{"formula": "orthorhombic Fe3Li2O5", "sg": "No. 52", "case": "neutral Li-site vacancy, Li-rich conditions", "xc": "ML-r2SCAN+U", "change in net magnetisation [Bohr magnetons]": 0.8}
{"formula": "cubic CaFeNi4", "sg": "No. 206", "xc": "ML-r2SCAN", "R at λ = 450 nm [%]": 60}
{"formula": "CaBe2(PO4)2", "sg": "R3", "xc": "ML-HSE06", "estimated minimum direct band gap [eV]": 8.0}
{"formula": "tetragonal GaNiRh4Zn2", "sg": "No. 123", "xc": "ML-r2SCAN", "estimated band gap with SOC [eV]": 0.0}
{"formula": "Sr2Sn", "sg": "Pnma", "xc": "ML-r2SCAN", "band center of the strongest IR absorption [cm^-1]": 98}
{"formula": "trigonal Cr4O9V2", "sg": "No. 165", "xc": "ML-r2SCAN+U shifted to the HSE06 gap", "refractive index for 589 nm light polarised parallel to the c-axis": 2.4}
{"formula": "rhombohedral Ge12H6Sb18Sr3", "sg": "No. 148", "xc": "ML-r2SCAN+rVV10", "in-plane (ab) electron effective mass [m_e]": 0.28}
{"formula": "InAlP (In fraction 0.125)–GaAsP (P fraction 0.5) heterointerface on a (001) GaAs substrate", "xc": "ML-HSE06 with spin–orbit coupling", "estimated Eg(first layer) [eV]": 2.0}